# Output of a DFT surrogate for materials that may not exist (not first-principles results)

With ML-DFT (r2SCAN), we obtain for Sr2Th6Ca (P3m1) a states at Fermi level with spin-orbit coupling of 1.07 per eV per atom. With ML-DFT (r2SCAN), we obtain for Sr6MgAl2 (Immm) a resistivity times mean free path of 49.6 ×10⁻¹⁶ Ω m². With ML-DFT (r2SCAN), we obtain for Zr2Al3Si2 (C2/m) a Debye temperature of the mean phonon frequency of 471 K. With ML-DFT (r2SCAN), we obtain for Cs2Rh2Cu4As5 (I4/mmm) a rms Fermi velocity of 4.92 ×10⁵ m/s. With ML-r2SCAN+rVV10, we obtain for VNCl4 (I-43m) an estimated least direct gap of 1.58 eV. Calculations on Sb on O's site in Ag2ZnP2O7 (P42/mnm) with ML-r2SCAN with HSE06 band edges (remark: further charges may be stable) yield a transition level below conduction band (+1/0) of 2.24 eV. With ML-DFT (r2SCAN), we obtain for V3MoGa2C2 (P3m1) a Poisson ratio of 0.232. Calculations on the AlP–In0.125Ga0.875As0.25P0.75 heterointerface, pseudomorphic on AlAs0.875Sb0.125(001) with ML-HSE06 + SOC yield an estimated first layer's gap of 1.73 eV. With ML-r2SCAN+rVV10 with HSE06 band edges, we obtain for a Sr dopant on an Ag site (SrAg) in Ag2CdSiTeSe3 (Cm) (growth conditions most conducive to defect formation) (remark: further charges may be stable) a formation energy with Fermi level at valence band top (charge +1) of 0.80 eV. With ML-DFT (r2SCAN), we obtain for Ag2V4O11 (C2/m) (at 300 K) a lattice thermal conductivity (c) of 1.33 W/(m K). With ML-DFT (r2SCAN), we obtain for SrSiAl (P213) a resistivity times mean free path of 31.3 ×10⁻¹⁶ Ω m². Calculations on Ba2NBr (R-3m) with ML-DFT (r2SCAN) yield a strongest infrared line of 142 cm-1. Calculations on Fe2NbGe (F-43m) with ML-DFT (r2SCAN) yield a permittivity at 633 nm (ε2) of 22.8. With ML-DFT (r2SCAN), we obtain for In6MnSn2 (Imm2) an interband ε2 (1.5 eV) of 44.2. With ML-r2SCAN0, of the electrons alone, at long wavelengths, we obtain for CaMg3Zn3CdSe8 (P-43m) a refractive index of 2.16. Calculations on a Sm dopant on a Cd site (SmCd) in ordered Hg0.125Cd0.875Te (F-43m) (growth conditions most conducive to defect formation) with ML-r2SCAN+rVV10 with HSE06 band edges (remark: further charges may be stable) yield a formation energy with Fermi level at valence band top (charge +1) of 0.52 eV. Calculations on Sc2Pd5Au5 (C2/m) with ML-DFT (r2SCAN) yield a states at Fermi level of 0.321 per eV per atom. With ML-DFT (r2SCAN), we obtain for HfScAg4 (F-43m) a reflectance (650 nm) of 60.4 %. With ML-DFT (PBEsol), we obtain for PtAg3Cu2 (P4/mmm) a size of the spin polarisation at Fermi level of 5.7 %. Calculations on Zr3Ho (P4/mmm) with ML-DFT (r2SCAN) yield an interband ε2 (2 eV) of 18.1. With ML-r2SCAN+rVV10, we obtain for Rb2NpI2Br4 (I4/mmm) a density of 4.64 g/cm³. With ML-DFT (r2SCAN), we obtain for ScSb2Al20 (R-3) a mean interband ε2 from 800 to 2500 nm of 106.1. Calculations on Mg3SnI8 (R-3m) with ML-r2SCAN+rVV10 yield a hole mass (in the ab plane) of 1.14 m_e. Calculations on a N-site vacancy (VN) in MgGeN2 (I-42d) with ML-hybrid DFT (HSE06) (remark: further charges may be stable) yield a transition level below conduction band (+1/0) of 1.22 eV.